Machine-learning estimates, not calculations

C (Fd-3m), Pd on C's site next to Si on C's site / surrogate HSE06 (remark: shallow levels aren't counted) / location of ε(+2/+1) above the valence band edge 0.44 eV
GeO2 (P42/mnm), Fe_Ge–V_Ge pair in charge state 0, rutile / ML-r2SCAN / migration barrier 3.01 eV
germanium, P on Ge's site next to interstitial Li / ML-estimated HSE06 / binding energy for all-neutral constituents 0.02 eV
ZrO2 (P21/c), +3 state of Ru_int, monoclinic / estimated HSE06 / migration barrier 3.24 eV
GaAs, Fe(i) [+3], zinc-blende / surrogate r2SCAN / migration energy 0.86 eV
monoclinic HfO2 (P21/c), N_O substitutional defect as a nearest neighbour of Sc occupying one Hf site / ML-HSE06 (remark: shallow levels aren't counted) / thermodynamic charge transition level (+5/+4) from the valence band 0.36 eV
HfZrO4 (Pc), vacancy left by a missing O atom as a nearest neighbour of the Na interstitial, an ordered alloy / ML-estimated HSE06 / binding energy of the neutral pair 1.17 eV
zircon (ZrSiO4), Lu replacing a Zr atom next to a Sb_Si substitution / ML-HSE06 / binding energy in the neutral charge state 5.17 eV